Learned estimates of DFT results (not simulated directly)

Calculations on interstitial Ge in olivine-type Mg$_2$GeSe$_4$ (in the growth that favours it most) with ML-r2SCAN with HSE06 band edges (remark: further charges may be stable) yield a formation energy with the Fermi level at midgap of 2.08 eV.
Calculations on Hg on the Te site in Mg$_2$HgTe$_3$ (Cc) (in the growth that favours it most) with ML-r2SCAN+rVV10 with HSE06 band edges (remark: further charges may be stable) yield a formation energy with the Fermi level at midgap of 2.19 eV.
With ML-r2SCAN+rVV10 with HSE06 band edges, we obtain for C incorporated on the Ge sublattice in GeS$_2$ (I4$_1$/acd) (in the growth that favours it most) (remark: further charges may be stable) a formation energy with the Fermi level at midgap of 1.74 eV.
With an ML model of the study of a defect (r2SCAN, against HSE06's band edges), we obtain for a Rh interstitial defect in Ca$_3$SiO (R-3m) (remark: further charges may be stable) a ΔH$_f$ of the defect at E$_F$ = E$_{VBM}$ + E$_g$/2 in its most favorable growth limit of 2.46 eV.
Calculations on Te incorporated on the F sublattice in ZnTaO$_3$F (P-1) (in the growth that favours it most) with ML-r2SCAN with HSE06 band edges (remark: further charges may be stable) yield a formation energy with the Fermi level at midgap of 2.57 eV.
With an ML model of the study of a defect (r2SCAN+rVV10, against HSE06's band edges), we obtain for interstitial Li in Ga3Te2S (Cmcm) (remark: further charges may be stable) a ΔH$_f$ of the defect at E$_F$ = E$_{VBM}$ + E$_g$/2 in its most favorable growth limit of 0.60 eV.
With ML-r2SCAN with HSE06 band edges, we obtain for Cl incorporated on the O sublattice in BaWO$_4$ (I4$_1$/a) (in the growth that favours it most) (remark: further charges may be stable) a formation energy with the Fermi level at midgap of 1.44 eV.
Calculations on Sn incorporated on the In sublattice in Ca$_4$CeInN$_5$ (P-1) with an ML model of the study of a defect (r2SCAN, against HSE06's band edges, with one trapped carrier's self-interaction removed) (remark: further charges may be stable) yield a ΔH$_f$ of the defect at E$_F$ = E$_{VBM}$ + E$_g$/2 in its most favorable growth limit of 0.13 eV.
With ML-r2SCAN with HSE06 band edges, we obtain for Cl incorporated on the N sublattice in BaZrN$_2$ (P4/nmm) (in the growth that favours it most) (remark: further charges may be stable) a formation energy with the Fermi level at midgap of 0.69 eV.
Calculations on La on Sr's site in SrGe2O5 (Cmce) (in the growth that favours it most) with ML-r2SCAN with HSE06 band edges (remark: further charges may be stable) yield a formation energy with the Fermi level at midgap of -0.79 eV.
Calculations on a H interstitial defect in Ag$_3$SbS$_4$ (Pmn2$_1$) with an ML model of the study of a defect (r2SCAN, against HSE06's band edges) (remark: further charges may be stable) yield a ΔH$_f$ of the defect at E$_F$ = E$_{VBM}$ + E$_g$/2 in its most favorable growth limit of 0.96 eV.
Calculations on N incorporated on the O sublattice in BaCu$_2$O$_2$ (I4$_1$/amd) (in the growth that favours it most) with ML-r2SCAN with HSE06 band edges (remark: further charges may be stable) yield a formation energy with the Fermi level at midgap of 3.15 eV.
Calculations on Ti incorporated on the Ag sublattice in AgZnInF$_6$ (P-31c) (in the growth that favours it most) with ML-r2SCAN with HSE06 band edges (remark: further charges may be stable) yield a formation energy with the Fermi level at midgap of 3.30 eV.
With ML-r2SCAN with HSE06 band edges, we obtain for interstitial Sr in SrSiN$_2$ (Cmce) (in the growth that favours it most) (remark: further charges may be stable) a formation energy with the Fermi level at midgap of 6.06 eV.
With ML-r2SCAN with HSE06 band edges, we obtain for S vacancy in SrIn2HgS5 (P-4m2) (in the growth that favours it most) (remark: further charges may be stable) a formation energy with the Fermi level at midgap of 0.49 eV.
Calculations on O incorporated on the S sublattice in Ca$_3$PbS$_4$ (P2$_1$/m) with an ML model of the study of a defect (r2SCAN, against HSE06's band edges, with one trapped carrier's self-interaction removed) (remark: further charges may be stable) yield a ΔH$_f$ of the defect at E$_F$ = E$_{VBM}$ + E$_g$/2 in its most favorable growth limit of 1.11 eV.